| compound | symmetry | theory | enthalpy of formation [eV per atom] |
|---|---|---|---|
| V3SIF6 | P-1 | ML-r²SCAN+U+rVV10 | -2.4 |
| triclinic GaCdMg2 | P-1 | ML-r²SCAN | -0.1 |
| tetragonal Cu11Fe3Se9 | I4/mcm | ML-r²SCAN | -0.2 |
| TiFeBi2Pt10 | Cmcm | ML-r²SCAN | -0.4 |
| cubic Np4N7Ga6 | Im-3m | ML-r²SCAN | -0.9 |
| monoclinic SnRhHf4 | C2/c | ML-r²SCAN | -0.4 |
| tetragonal Cr8V2Na7K14O34 | I-4 | ML-r²SCAN+U | -2.1 |
| orthorhombic FeCoNiCuO4 | Pbca | ML-r²SCAN+U | -1.2 |
| K3Br2I | Immm | ML-r²SCAN+rVV10 | -1.9 |
| tetragonal La6Al6Fe4Ge6Rh3 | P4/mmm | ML-r²SCAN | -0.7 |
| Tl3CdBr2Cl3 | C2/m | ML-r²SCAN+rVV10 | -1.1 |
| tetragonal VTi2Ge2 | P4/mbm | ML-r²SCAN | -0.6 |
| Y3Ni8In | P63/mcm | ML-r²SCAN | -0.4 |
| monoclinic InAg5Ir6 | P2/m | ML-r²SCAN | 0.1 |
| TeMgB4 | Pbam | ML-r²SCAN | 0.0 |
| tetragonal Ru4ZrSc5 | P4/mmm | ML-r²SCAN | -0.5 |